Estimated by a model fitted to DFT

Sc₂S₃(001) covered by Sr₂GeSe₄(100) / ML-r2SCAN+rVV10 / work of separation: 0.66 J/m²
monoclinic Ga₂O₃(100) covered by MgBr₂(0001) / ML-r2SCAN+rVV10 / work of separation: 0.23 J/m²
Fm-3m Pd(100) on Pbam Bi2Al4O9(010) / ML-r2SCAN+rVV10 (remark: this method failed a lab check: work of separation) / work of separation: 0.61 J/m²
TiB(101) covered by TiAl(110) / ML-r2SCAN+rVV10 / work of separation: 3.86 J/m²
Y-ended aluminium diboride-structured YB₂(112̄1) covered by CuZn(110) / ML-r2SCAN+rVV10 (remark: this method has passed no lab check, and failed one on pairs that react) / work of separation: 2.08 J/m²
cubic ZrO₂(111) covered by Fe(110) / ML-r2SCAN+rVV10 (remark: this method failed a lab check: work of separation) / work of separation: 1.59 J/m²
Fd-3m Si(110) on Cmc21 ZrGeTe4(010) / ML-r2SCAN+rVV10 / work of separation: 0.8 J/m²
MoP(101̄1) covered by ZrTe₂(0001) / ML-r2SCAN+rVV10 / work of separation: 1.09 J/m²